# Machine-learning estimates for known or invented materials (not calculations)

ML-DFT-r2SCAN gives Fe2SSi (#123) a states at the Fermi level of 0.23 per eV per atom.
ML-DFT-r2SCAN gives AlNiRhHf (#119) a states at the Fermi level of 0.21 per eV per atom.
ML-DFT-r2SCAN predicts that Pt2CuIr (#123) has a states at the Fermi level of 0.7 per eV per atom.
ML-DFT-r2SCAN gives ZnAu3La3 (#12) a states at the Fermi level of 0.8 per eV per atom.
ML-DFT-r2SCAN gives AlCoYAu2 (#123) a states at the Fermi level of 0.41 per eV per atom.
ML-DFT-r2SCAN predicts that Ni4Co9Al5ZrY (#187) has a states at the Fermi level of 0.67 per eV per atom.
ML-DFT-r2SCAN gives Ga6P2O (#14) a states at the Fermi level of 0.14 per eV per atom.
ML-DFT-r2SCAN gives Ga4PtSr (#63) a states at the Fermi level of 0.29 per eV per atom.
ML-DFT-r2SCAN predicts that BiPdPt (#216) has a states at the Fermi level of 0.56 per eV per atom.
ML-DFT-r2SCAN predicts that La2Ag4InSn3 (P-4m2) has a states at the Fermi level of 0.36 per eV per atom.
ML-DFT-r2SCAN predicts that AlCrTi2 (#123) has a states at the Fermi level of 0.46 per eV per atom.
ML-DFT-r2SCAN predicts that Tc2FeGd2Ge7N4 (#1) has a states at the Fermi level of 0.14 per eV per atom.
ML-DFT-r2SCAN predicts that Zn2FeTi (#216) has a states at the Fermi level of 0.60 per eV per atom.
ML-DFT-r2SCAN gives Zn2Al2Ca3 (#71) a states at the Fermi level of 0.49 per eV per atom.
ML-DFT-r2SCAN predicts that Be17Ni2 (#166) has a states at the Fermi level of 0.17 per eV per atom.
ML-DFT-r2SCAN predicts that Ti4MnO8 (#12) has a states at the Fermi level of 0.22 per eV per atom.